Surrogate-model predictions

compound	space group	system	method	remark	+3/+2 charge-state transition energy above the VBM [eV]
o-HfO2	Pca21	silicon substituting for hafnium paired with an extra, interstitial chromium atom	ML-estimated HSE06	shallow levels aren't counted	2.25